compound & symmetry & theory & Ead of F using r²SCAN [eV] \\
\hline
ScIn4CuPd2 (01-11) & P-3 & ML-DFT (r2SCAN) & -1.93 \\